ML-r²SCAN gives the (1 1 1) surface plane of double perovskite Ba2CaTeO6 a tensile surface stress averaged over directions of 0.61 N/m.